Machine-learning estimates, not calculations

Compound & Functional & Remark & W$_{sep}$ [J m⁻²] \\
\hline
Zr$_{5}$Si$_{3}$ (0001) grown on NaErS$_{2}$ (0001) & ML-estimated r2SCAN+rVV10 & this method failed a lab check: work of separation & 1.5 \\
NdZn (100) grown on LaZn (110) & ML-estimated r2SCAN+rVV10 & - & 2.09 \\
Fe$_{3}$O$_{4}$ (110) grown on orthorhombic BaTiO$_{3}$ (010) & ML-estimated r2SCAN+rVV10 & this method failed a lab check: work of separation & 2.38 \\
Cu$_{3}$Al (100) grown on Ca$_{2}$SiO$_{4}$ (100) & ML-estimated r2SCAN+rVV10 & this method failed a lab check: work of separation & 0.88 \\
Cu$_{3}$Al (021) grown on hexagonal BN (0001) & ML-estimated r2SCAN+rVV10 & this method failed a lab check: work of separation & 0.47 \\
OsP$_{2}$ (101) grown on BiOI (001) & ML-estimated r2SCAN+rVV10 & - & 0.31 \\
BP (100) grown on Ba$_{2}$PCl (10$\bar{1}$4) & ML-estimated r2SCAN+rVV10 & - & 1.84 \\
P-3m1 PdTe2(0001) on Fm-3m Pd(111) & ML-estimated r2SCAN+rVV10 & - & 2.39 \\
KZnF$_{3}$ (100) grown on NbRuSb (100) & ML-estimated r2SCAN+rVV10 & - & 0.99 \\
HgCdTe$_{2}$ (100) [zincblende (110)] grown on Sm$_{2}$O$_{2}$S (01$\bar{1}$1) & ML-estimated r2SCAN+rVV10 & - & 0.32 \\
CoAl$_{2}$O$_{4}$ (110) grown on Ba$_{3}$V$_{2}$O$_{8}$ (01$\bar{1}$2) & ML-estimated r2SCAN+rVV10 & - & 1.63 \\
PdCoO$_{2}$ (0001) grown on Mo$_{3}$Si (100) & ML-estimated r2SCAN+rVV10 & - & 5.36 \\
P4/mmm Sr2Nb5O9(001) on Pm-3m BaNbO3(111) & ML-estimated r2SCAN+rVV10 & - & 1.93 \\
Mg$_{2}$NF (100) grown on CaS (100) & ML-estimated r2SCAN+rVV10 & - & 0.57 \\
FeNi$_{3}$ (110) grown on ThSe$_{2}$ (101) & ML-estimated r2SCAN+rVV10 & this method failed a lab check: work of separation & 2.16 \\
NbP (103) grown on CrB$_{4}$ (100) & ML-estimated r2SCAN+rVV10 & - & 3.66 \\
P-6m2 WC(10-11) on Pm-3m SmRh(111) & ML-estimated r2SCAN+rVV10 & - & 3.71 \\
F-43m SiGe(110) on Fm-3m Rb2PtCl6(110) & ML-estimated r2SCAN+rVV10 & - & 0.75 \\
Tm (0001) grown on Ti$_{5}$Si$_{3}$ (10$\bar{1}$1) & ML-estimated r2SCAN+rVV10 & - & 3.05 \\
Bi$_{2}$MgO$_{6}$ (101) grown on tetragonal ZrO$_{2}$ (100) & ML-estimated r2SCAN+rVV10 & - & 2 \\
Na$_{2}$S (110) grown on Ca$_{3}$SiO (001) & ML-estimated r2SCAN+rVV10 & - & 0.76 \\
HfRu (100) grown on VRh$_{3}$ (100) & ML-estimated r2SCAN+rVV10 & - & 5.1 \\
Cmce CoGe2(111) on Pnnm CuSe2(010) & ML-estimated r2SCAN+rVV10 & - & 0.98 \\
Ag$_{2}$F (01$\bar{1}$1) grown on 1T'-MoTe$_{2}$ (001) & ML-estimated r2SCAN+rVV10 & - & 0.79 \\